TiRu on O-terminated diamond (111); ML-r²SCAN; interfacial energy: -5.55 J m-2
Ti5CuBi3 intermetallic (space group P63/mcm, hexagonal), (11-22) surface; ML-r²SCAN; WF: 3.95 eV